ML-RPBE gives the rhombohedral Sr8CaP6 (2-1-16) surface (R-3) an adsorption energy of Cl by RPBE of -2.01 eV.
ML-DD-RSH-CAM gives a vacant Zn site in orthorhombic ZnInGaO4 (Cmcm) (remark: further charges may be stable) a transition level above valence band (0/-1) of 2.22 eV.
ML-r2SCAN+rVV10 predicts that cubic ScAl3(100) on a cubic SiGe(110) substrate (remark: this method failed a lab check) has a work of separation of 2.08 J/m².
ML-r2SCAN+U predicts that Pb2SeO5 (C2/m) has a static permittivity of 26.7.
ML-RPBE gives the tetragonal Zn5Co4 (110) surface (I4/mmm) an adsorption energy of CO by RPBE of -1.17 eV.
ML-r2SCAN with HSE06 band edges gives Hf incorporated on the Ta sublattice in rhombohedral Na4TaNb3O12 (R3) (remark: further charges may be stable) a transition level above valence band (+1/0) of 0.91 eV.
an ML model of a learned potential gives non-crystalline Te0.78S0.22 a density of 5.31 g/cm³.
ML-r2SCAN predicts that tetragonal KMg2I4Br (I4/mcm) has an electronic permittivity by r2SCAN of 3.55.
ML-r2SCAN predicts that the hexagonal BaRh2Au3 (10-10) surface (P6/mmm) has a work function of 2.86 eV.
ML-r2SCAN gives the hexagonal CoZn2 (20-23) surface (P6222) a surface energy of 1.41 J/m2.
ML-r2SCAN gives InPtAl (P4/mmm) a predicted band gap of 0.00 eV.
ML-r2SCAN gives orthorhombic RhYP (Ibam) a plasma frequency of 2.99 eV.